a film of LaInO3(100) (Pnma) on Zr3Ge(110) (P42/n) was studied in ML-r2SCAN+rVV10 (remark: this method failed a lab check), where its work of separation equals 3.67 J m⁻².

amorphous Zr47Mo32N15Si6 was studied in ML-r2SCAN meta-GGA (remark: a learned potential made the glass), where its per-atom formation energy equals -0.43 eV per atom.

Within ML-r2SCAN meta-GGA, the (100) facet of GdScO3 in Pnma, No. 62 (from the bulk band edges) is found to have an E_vac − E_VBM of 6.35 eV.

amorphous Si0.52Mg0.48O1.031N0.326 was studied in ML-r2SCAN meta-GGA (remark: a learned potential made the glass), where its ΔE_form equals -2.44 eV per atom.

Li3AlSiO5 in Pna21 was studied in ML-r2SCAN meta-GGA, where its static dielectric constant equals 5.83.

Within ML-r2SCAN meta-GGA, dilute-limit Mg incorporation in bcc V is found to have an E_sol relative to the pure solute element of 1.38 eV.

Within ML-r2SCAN+rVV10, CsLiZrS3 in Cmcm, No. 63 is found to have a hole effective mass m_p* of 0.81 mₑ.

Within ML-r2SCAN meta-GGA, C20H20CuN10O8 in P-1, No. 2 is found to have a high-frequency relative permittivity of 2.95.

BaIn4Te7 in P4/mbm was studied in ML-HSE06 hybrid DFT, where its high-frequency relative permittivity equals 8.1.

Within ML-r2SCAN with HSE06 band edges, O-terminated diamond(110) contacted by Ru2B3 (remark: this method failed a lab check) is found to have a Schottky barrier height for electrons of 3.39 eV.

Within ML-r2SCAN meta-GGA, PtGa2 on BAs(110) is found to have an interfacial energy per unit area (γ_int) of 1.29 J m⁻².

ScIr2Cu in P4/mmm, No. 123 was studied in ML-r2SCAN meta-GGA, where its B_0 equals 212 GPa.

Ba3Bi2Sb3As6At3O18 in Cmcm, No. 63 was studied in ML-r2SCAN+rVV10, where its electron effective mass equals 0.61 mₑ.

Within ML-r2SCAN meta-GGA, TiAgMnAl in Pmmm, No. 47 is found to have an unscreened plasma frequency of 3.85 eV.

Within ML-r2SCAN with hybrid band edges, amorphous Ga0.8La0.2O1.5 on AlGaAs2 (remark: a learned potential made the glass; this method failed a lab check) is found to have a conduction band offset (Ga0.8La0.2O1.5 relative to AlGaAs2) of -0.20 eV.

Hf2SnS5 in Pbam was studied in ML-HSE06 hybrid DFT, where its predicted bandgap equals 0.97 eV.

The (100) facet of Sc4CuGaP in P4/mmm, No. 123 was studied in ML-RPBE, where its E_ad of S using RPBE equals -3.43 eV.

Hg0.3125Zn0.6875Se/In0.5Al0.5As0.6875Sb0.3125 on InP(001) was studied in ML-HSE06 + spin-orbit coupling (remark: this method failed a lab check), where its CBO (In0.5Al0.5As0.6875Sb0.3125 relative to Hg0.3125Zn0.6875Se) equals 0.63 eV.

Within ML-r2SCAN meta-GGA, Sr7Ir4O19 in P-1, No. 2 is found to have a high-frequency relative permittivity of 6.97.

Within ML-r2SCAN+rVV10, Se34H18O2 in C2 is found to have a ΔH_f of -0.11 eV per atom.

B2AsP in R3m, No. 160 was studied in ML-r2SCAN meta-GGA, where its electronic contribution to the dielectric constant from r2SCAN equals 9.2.

Within ML-HSE06 + spin-orbit coupling, the In0.4375Ga0.5625As–GaAs0.1875Sb0.8125 heterointerface grown on InP(001) (remark: this method failed a lab check) is found to have a CBO (GaAs0.1875Sb0.8125 relative to In0.4375Ga0.5625As) of 0.67 eV.

Within ML-r2SCAN+rVV10 with HSE06 band edges, Rh(001) deposited on La2SiO5(−101) is found to have a Schottky barrier height for electrons of 3.17 eV.

Within ML-r2SCAN+rVV10, Cs2Sr8Ta2Sb9 in Pbam, No. 55 is found to have an unscreened plasma frequency of 0.76 eV.

Within ML-HSE06 hybrid DFT, Mg3Sn2In2O8 in C2/m, No. 12 is found to have a predicted bandgap of 1.78 eV.

A sulfur self-interstitial (S_i) in BeS in P63mc, No. 186 was studied in ML-r2SCAN with HSE06 band edges (remark: further charges may be stable), where its transition level ε(1+/0) measured from the VBM equals 0.82 eV.

A nitrogen substitutional on oxygen (N_O) in anticotunnite Li2O was studied in ML-HSE06 hybrid DFT (remark: further charges may be stable), where its transition level ε(1+/0) measured from the VBM equals 1.20 eV.

Antisite sulfur on the magnesium sublattice (S_Mg) in Mg3Rh6Se8S4 in P1, No. 1 was studied in ML-r2SCAN+rVV10 with HSE06 band edges (remark: further charges may be stable), where its transition level ε(0/1-) measured from the VBM equals 0.99 eV.

Within ML-r2SCAN+rVV10, SiB4P4C in Cm, No. 8 (temperature: 300) is found to have a r2SCAN-BTE orientationally averaged lattice thermal conductivity at 300 K in the isotopically pure limit of 231 W m-1 K-1.

Within ML-HSE06 hybrid DFT, a nickel substitutional on bismuth (Ni_Bi) in Ca2BiO2(AsO4) in Cmc21, No. 36 (remark: further charges may be stable) is found to have a transition level ε(1+/0) measured from the VBM of 0.26 eV.

Within ML-r2SCAN+U and HSE06, Al8Ga8ReSn7O32 in Cm, No. 8 is found to have a high-frequency relative permittivity of 3.97.

Dilute-limit Ge incorporation in body-centered cubic Mo was studied in ML-r2SCAN meta-GGA, where its E_sol relative to the pure solute element equals -0.04 eV.